Predictions of a model fitted to DFT for known or invented materials (not simulated directly)

Ga2Ag2Pd (Cm, #8)
functional: ML-DFT-r2SCAN
interband ε2 (1.25 eV): 29.5

La3In6Sb3Pd16Au8 (R3m, #160)
functional: ML-DFT-r2SCAN
interband ε2 (1.25 eV): 29.9

Bi2La2Ba (P4/mbm, #127)
functional: ML-r²SCAN+rVV10
interband ε2 (1.25 eV): 14.0

Nb7La6As6P3Se (P-6m2, #187)
functional: ML-DFT-r2SCAN
interband ε2 (1.25 eV): 17.8

Li2La5N2 (P4/mmm, #123)
functional: ML-r²SCAN+rVV10
interband ε2 (1.25 eV): 19.9

CaZrZn2Ge2Pd2 (P4/mmm)
functional: ML-DFT-r2SCAN
interband ε2 (1.25 eV): 21.1

Zr27C26 (Fm-3m)
functional: ML-DFT-r2SCAN
interband ε2 (1.25 eV): 17.1

InRh9Mg2 (P4/mmm, #123)
functional: ML-DFT-r2SCAN
interband ε2 (1.25 eV): 52.2

Ru2NdGe2 (I4/mmm, #139)
functional: ML-DFT-r2SCAN
interband ε2 (1.25 eV): 12.6

In2Pt3NiHf2 (P3m1, #156)
functional: ML-DFT-r2SCAN
interband ε2 (1.25 eV): 16.8

Cu3Tb3Ba4 (Immm, #71)
functional: ML-DFT-r2SCAN
interband ε2 (1.25 eV): 24.7

YZr5Sc9B2Ir7 (Immm, #71)
functional: ML-DFT-r2SCAN
interband ε2 (1.25 eV): 26.4